Pd/ZnO(000-1) metal-semiconductor junction by ML-r2SCAN → specific interface energy γi 1.4 J/m2
Zn/AlGaN2(000-1) metal-semiconductor junction by ML-r2SCAN → specific interface energy γi 1.4 J/m2